Estimated by a model fitted to DFT

ML-predicted HSE06 predicts that the Cu–Ba complex (CuZr–BaZr) in monoclinic ZrO2 (space group P2_1/c) (remark: shallow levels aren't counted) has a (−/2−) level relative to the valence band maximum of 1.95 eV.
ML-estimated HSE06 predicts that the P–C complex (PIn–CO) in bixbyite In2O3 (remark: shallow levels aren't counted) has a (4+/2+) level relative to the valence band maximum of 1.87 eV.
surrogate HSE06 predicts that the In–Cl complex (InC–ClC) in 4H-SiC (remark: shallow levels aren't counted) has a (2+/+) level relative to the valence band maximum of 2.19 eV.
ML-HSE06 predicts that the Hf–As complex (HfB–AsB) in zinc-blende BAs (remark: shallow levels aren't counted) has a (2+/+) level relative to the valence band maximum of 0.77 eV.